Estimated by a model fitted to DFT

* zinc-blende ZnSe, interstitial F beside Al on the Zn site: ML-predicted HSE06 binding energy (positive if they attract) (between neutral defects) 2.83 eV
* HfO2 (Pca21), nearest-neighbour configuration of the Mo_Hf substitutional defect and Ta occupying one Hf site: ML-estimated HSE06 (remark: shallow levels aren't counted) -5/-7 ionization level above the VBM 5.78 eV